Values estimated by a neural network for possibly hypothetical materials (not calculations):

antifluorite Rh₂P (111) deposited on monoclinic As₂Se₃ (010) by ML-r²SCAN+rVV10 with HSE06 band edges (remark: this method failed a lab check) => electron barrier 1.11 eV
fcc Cu (111) deposited on trigonal CaZn₂P₂ (0001) by ML-r²SCAN+rVV10 with HSE06 band edges (remark: this method failed a lab check) => electron barrier 0.82 eV